These calculated values have been blurred a little, so none is exact.

The entry for the InAlP (In content 31.25%)/AlAs heterojunction, (110) orientation, at the in-plane lattice constant of AlAs records the approximate HSE06 with spin–orbit coupling band offset CBM(second layer) − CBM(first layer) as 0.4 eV.
Turning to the GaAsP (P content 31.25%)/AlAsP (P content 31.25%) heterojunction, (001) orientation, at the in-plane lattice constant of AlAs<sub>0.6875</sub>P<sub>0.3125</sub>, the approximate HSE06 with spin–orbit coupling band offset CBM(second layer) − CBM(first layer) amounts to about -0.4 eV.
For the La<sub>0.5</sub>Y<sub>0.5</sub>ScO<sub>3</sub>/CaHfO<sub>3</sub> heterojunction, (001) orientation, at the in-plane lattice constant of La<sub>0.5</sub>Y<sub>0.5</sub>ScO<sub>3</sub> (remark: this method failed a lab check: barrier for electrons), approximate dielectric-dependent hybrid with spin–orbit coupling gives the band offset CBM(second layer) − CBM(first layer) as -0.19 eV.
Property: band offset CBM(second layer) − CBM(first layer); system: β-Al0.75In0.5Ga0.75O3/β-AlIn0.5Ga0.5O3 on β-Ga2O3(001); approximate dielectric-dependent hybrid with spin–orbit coupling value: about -0.02 eV.
Result for the In<sub>0.625</sub>Ga<sub>0.375</sub>As<sub>0.9375</sub>P<sub>0.0625</sub>/InAlAs (In content 50%) heterojunction, (110) orientation, at the in-plane lattice constant of InP, approximate HSE06 with spin–orbit coupling level, band offset CBM(second layer) − CBM(first layer): about 0.6 eV.
For the band offset CBM(second layer) − CBM(first layer) of the LaGaO<sub>3</sub>/CaTiO<sub>3</sub> heterojunction, (001) orientation, at the in-plane lattice constant of SrTiO<sub>3</sub> (remark: this method failed a lab check: barrier for electrons), approximate dielectric-dependent hybrid with spin–orbit coupling yields about -1.92 eV.
Approximate HSE06 with spin–orbit coupling predicts the band offset CBM(second layer) − CBM(first layer) for the Ge/Hg<sub>0.0625</sub>Zn<sub>0.5</sub>Cd<sub>0.4375</sub>S heterojunction, (110) orientation, at the in-plane lattice constant of Ge (remark: this method failed a lab check: barrier for electrons) to be about -0.16 eV.
Going by approximate HSE06 with spin–orbit coupling, the band offset CBM(second layer) − CBM(first layer) for Si0.09375Ge0.90625/MgS0.5Se0.5 on Ge(110) (remark: this method failed a lab check: barrier for electrons) should be 0.29 eV.
Within approximate HSE06 with spin–orbit coupling, the band offset CBM(second layer) − CBM(first layer) for the InGaP (In content 31.25%)/GaAs heterojunction, (001) orientation, at the in-plane lattice constant of Al<sub>0.3125</sub>Ga<sub>0.6875</sub>As comes to about -0.26 eV.
Question: For the Ge/Zn<sub>0.9375</sub>Mg<sub>0.0625</sub>S<sub>0.1875</sub>Se<sub>0.8125</sub> heterojunction, (110) orientation, at the in-plane lattice constant of Ge (remark: this method failed a lab check: barrier for electrons), what is the band offset CBM(second layer) − CBM(first layer) in approximate HSE06 with spin–orbit coupling? Answer: about 0.0 eV.
Approximate HSE06 with spin–orbit coupling band offset CBM(second layer) − CBM(first layer) for the MgSTe (Te content 87.5%)/CdS<sub>0.1875</sub>Se<sub>0.125</sub>Te<sub>0.6875</sub> heterojunction, (001) orientation, at the in-plane lattice constant of CdTe: about -1.12 eV.
Method: approximate HSE06 with spin–orbit coupling; property: band offset CBM(second layer) − CBM(first layer); structure: the In<sub>0.75</sub>Ga<sub>0.25</sub>As<sub>0.1875</sub>P<sub>0.8125</sub>/Zn<sub>0.6875</sub>Cd<sub>0.3125</sub>Se<sub>0.75</sub>Te<sub>0.25</sub> heterojunction, (110) orientation, at the in-plane lattice constant of InP (remark: this method failed a lab check: barrier for electrons); value: about 0.48 eV.
